All results below come from a machine-learned surrogate that estimates what the named method would give; none is a calculation or measurement. Some random noise has been added.

We report the surrogate HSE06 pairing energy (isolated neutral defects minus neutral pair, positive if bound) for Sb at a site normally held by Se and the Au-on-W substitution side by side in monolayer WSe2 as about 1.5 eV.
This section concerns Sn on a host lattice site at an interface site in the NbNi3 (relaxed from COD 1522733)/Ge(111) stack (remark: an idealized interface), whose segregation energy (best interface site versus semiconductor bulk, negative values favour pile-up) in surrogate r2SCAN is -0.4 eV.
Entry for the In(101)/Sr-ended cubic perovskite-type SrMoO3(001) boundary decorated with 6.4e14 atoms/cm² of H (remark: this method has passed no lab check, and failed one on pairs that react): surrogate r2SCAN+rVV10 relaxed work of adhesion = 0.6 J/m2.
For an interstitial Pd atom directly beside the Cl interstitial in Si, surrogate HSE06 gives the pair binding strength (energy by which the neutral pair lies below its separate neutral constituents) as 0.5 eV.
